formula; symmetry; method; result
Ba2Sr3Si8Pd2F3; Amm2, orthorhombic; ML-r2SCAN meta-GGA; solar absorptance at zero transmittance 58.6 %
Ga3Hg6Cl5F10; Cmme, orthorhombic; ML-r2SCAN+rVV10; cell volume per atom 19.0 Å^3/atom